ML estimates for real and hypothetical materials.

* orthorhombic Sb7AsW2O23 (C222_1): ML-r²SCAN+rVV10 calculated density 6.89 g/cm3
* hexagonal S2Se (P6_3mc): ML-r²SCAN+rVV10 calculated density 3.29 g/cm3
* monoclinic AcSc3S6 (P2_1/m): ML-r²SCAN+rVV10 calculated density 4.20 g/cm3
* orthorhombic CdAl3Sb5 (P222_1): ML-r²SCAN+rVV10 calculated density 4.90 g/cm3